Formula	Symmetry	Case	Theory	Remark	Result
RhSn2 on AlGaN2(000-1)	-	-	ML-r2SCAN with HSE06 band edges	this method failed a lab check	n-type Schottky barrier 2.63 eV
orthorhombic SrIn2Se4	Fddd	indium-on-strontium antisite defect	ML-DD-RSH-CAM	further charges may be stable	transition level ε(-/0) measured from the VBM 1.56 eV